Estimates, from a fitted model

# ML-estimated E_g [electron volts]; ML-estimated Debye temperature θ_D [K]; ML-estimated volume per atom [Å³]; ML-estimated bulk modulus K [GPa]
C2/c Tl₂BiN₂S₇, 1.67, 161, 23.6, 22.6
Li₁₂Ga₆Si₃Sb₂S₂₄, 2.88, 319, 20.2, 40.1
Cu₂Mg₀.₂₁Cd₀.₇₉SnS₄, 1.40, 275, 21.1, 67
Bi₂DyO₄Cl₀.₂₅F₀.₇₅, 2.67, 293, 15.49, 87
Ba₂YIn₀.₈Ga₀.₂Te₅, 1.28, 175, 35.4, 32.2
GeO6S2, 5.79, 318, 14.21, 20.5
La₄Ge₃Se₆O₆, 2.46, 259, 20.6, 63
Rb2IrI2O4, 1.64, 154, 23.6, 22.0